an ML model of an optimally tuned hybrid with spin-orbit coupling gives As4CS3 in P63/mmc, No. 194 a predicted bandgap of 2.06 eV.

ML-G0W0 with spin-orbit coupling predicts that Ge2TiO6 in P42/mnm has a predicted bandgap of 3.62 eV.